Task: estimate the ML-r²SCAN with hybrid band edges result for a film of amorphous Zn<sub>0.8</sub>La<sub>0.2</sub>O<sub>1.1</sub> on GaN (remark: a learned potential made the glass; this method failed a lab check).
Answer: electron barrier -0.1 eV

Task: estimate the ML-r²SCAN+rVV10 result for a-Bi<sub>27</sub>P<sub>33</sub>Se<sub>4</sub>Te<sub>36</sub> (remark: a learned potential made the glass).
Answer: density 5.7 g/cm³

Q: What does ML-HSE06 give for amorphous Ta36Si34Mg23Y7 oxide (remark: a learned potential made the glass)?
A: The predicted gap with tail states is 5.1 eV.

Task: estimate the ML-r²SCAN+rVV10 with HSE06 band edges result for the Dy (10-11) [P6<sub>3</sub>/mmc]/BN (111)B [F-43m] interface, coincidence cell 2 (remark: this method failed a lab check; 4f levels left out).
Answer: electron barrier 3.3 eV

Task: estimate the ML-r2SCAN result for a-Ta<sub>0.92</sub>La<sub>0.08</sub>O<sub>2.42</sub> (remark: a learned potential made the glass).
Answer: static dielectric constant 19

Q: What does ML-r2SCAN give for RbGaCr<sub>2</sub>O<sub>8</sub> (space group C2/m)?
A: The bulk modulus is 32 GPa.

Q: What does an ML model of the study of a defect (r²SCAN+rVV10, against HSE06's band edges) give for interstitial Au in AgIn3As2Te2 (space group P-4m2) (remark: further charges may be stable)?
A: The defect's formation energy in mid-gap, under the growth that favours it is 1.0 eV.

Q: What does ML-HSE06 with spin-orbit coupling where it matters, over all directions give for Ca<sub>4</sub>TeO<sub>7</sub> (space group F-43m)?
A: The mean electron mass is 0.5 electron masses.